Estimates, from a fitted model

For each compound: ML-estimated static permittivity; ML-estimated formation enthalpy [eV per atom]; ML-estimated Debye temperature [K]; ML-estimated bulk modulus K [GPa]
CrRhF6 (R-3) is 5.7 -2.3 381 40
Hf0.9TeZr0.1O5 is 18 -2.3 452 150
K2ReCNO5 is 6.5 -1.6 231 24
CsLi2GeH3O is 7.5 -0.8 258 18
Ge0.95Se0.85S0.15 is 21 -0.29 226 37
Ge2As2O is 13 -0.52 247 30
YTaSnO6 is 19 -3.0 477 170
As2Se5 is 12 -0.08 159 14
Ag2S4CrO12 (C2/c) is 6.9 -1.3 280 32
Nb2Cu4O9 is 14 -1.8 384 90
Ba2YNbCe0.0147V0.0013O6.032 is 43 -3.4 457 150
K1.99Na0.01O2 is 6.8 -1.3 302 36
KBBr3Cl is 5.1 -1.3 132 10
MgScBO4 is 11 -3.3 719 150
RbSr2ReS6 is 11 -1.3 199 28
K2H6PtO6 is 7.1 -1.2 322 38